ML-HSE06 predicts that S_{Ga} in beryllium gallium sulfide BeGa2S4 (I-4) (remark: further charges may be stable) has an ε(0/−1) − E_v of 1.8 eV.

ML-r2SCAN+rVV10 gives the titanium carbide TiC (Fm-3m) a modulus of rigidity (G) of 200 GPa.

ML-r2SCAN with HSE06's shift gives non-crystalline S-As-Ga (34 at.% As and 5 at.% Ga, balance S) (remark: a learned potential made the glass; this method failed a lab check) a predicted Tauc bandgap E_g of 2.0 eV.

ML-r2SCAN+rVV10 with HSE06 band edges gives a film of Pt(100) [Fm-3m] on BaCl2(100) [Pnma] (remark: this method failed a lab check) an E_c − E_F at the interface of 3.1 eV.

ML-r2SCAN+rVV10 gives a (001)-oriented surface of Pr3As2Te (Immm) a work function Φ of 3.0 eV.

ML-HSE06 gives K2CuP (Cmcm) an electronic part of the relative permittivity (ε_el) of 5.4.

ML-r²SCAN predicts that non-crystalline scandium silicon aluminum tantalum oxide (Sc0.32Si0.32Al0.27Ta0.09O1.75) (remark: a learned potential made the glass) has a per-atom formation energy of -3.2 eV/atom.

an ML model of a dielectric-dependent hybrid + spin-orbit coupling gives La0.5Y0.5Al0.5In0.5O3/AgTaO3, strained to SrTiO3 (001) (remark: this method failed a lab check) an E_c(second layer) - E_c(first layer) of -2.4 eV.

ML-r2SCAN+rVV10 gives Al2ZnTe2Se2 (Pmmm) (remark: without LO-TO splitting) a maximum zone-center phonon frequency (no LO-TO splitting) of 390 1/cm.

ML-r2SCAN with HSE06 band edges gives NiAs2 deposited on GaP(110) (remark: this method failed a lab check) an E_c − E_F at the interface of 1.3 eV.

ML-r²SCAN predicts that ZrSc2Al2 (P4/mbm) has a bulk modulus of 84 GPa.

ML-HSE06 + spin-orbit coupling predicts that Zn0.6875Cd0.3125Se/Al0.0625Ga0.9375As on GaAs(110) (remark: this method failed a lab check) has an E_c(second layer) - E_c(first layer) of 0.2 eV.

ML-r²SCAN predicts that CaNiAu2Ga4 intermetallic (R-3m) has an E_form of -0.4 eV/atom.

ML-HSE06 + spin-orbit coupling predicts that Ge0.75Si0.25/Ge0.84375Si0.15625, strained to Si (110) (remark: this method failed a lab check) has an E_v(first layer) - E_v(second layer) of -0.1 eV.

an ML model of a dielectric-dependent hybrid + spin-orbit coupling predicts that β-Al0.5In0.5GaO3/β-Al0.5Ga1.5O3 on β-Al1.25In0.25Ga0.5O3(010) (remark: this method failed a lab check) has an E_c(second layer) - E_c(first layer) of 0.7 eV.

ML-r²SCAN predicts that Ba2Mg2GeSi (P-6m2) has an average linear thermal expansivity at T = 300 K of 15 ppm/K.

ML-r²SCAN predicts that ordered Mg0.75Zn0.25S (I-42m) (temperature: 300) has an isotopically pure average lattice thermal conductivity at 300 K (r2SCAN, BTE) of 18 W/(m K).

ML-r2SCAN+rVV10 predicts that amorphous Al76Si24 oxynitride with 46% N (remark: a learned potential made the glass) has a dens. of 3.1 g/cm3.

an ML model of the study of a defect (r2SCAN, against HSE06's band edges, with one trapped carrier's self-interaction removed) predicts that Pt_{i} in zirconium fluoride ZrF4 (P21/c) (remark: further charges may be stable) has an E_f(defect) at E_F = (E_V + E_C)/2 for the most favorable chemical potentials of 2.4 eV.

ML-r²SCAN predicts that crystalline TaC on amorphous Al2O3 (remark: a learned potential made the glass; this method failed a lab check) has an effective work function of 3.8 eV.

ML-r²SCAN predicts that LaRh3 deposited on InGaAs2(001) has an interfacial energy of -0.5 J/m².

ML-r2SCAN, with HSE06's ε∞ predicts that SnMoO4 (P2/c) has an ε(0) of 21.

ML-HSE06 predicts that the strontium lanthanum niobium oxide Sr2LaNbO6 (I4/m) has an electronic part of the relative permittivity (ε_el) of 4.0.

ML-HSE06 predicts that a (20-1)-oriented surface of Cs2GeTe3 (C2/m) (from the bulk band edges) has an IP of 4.4 eV.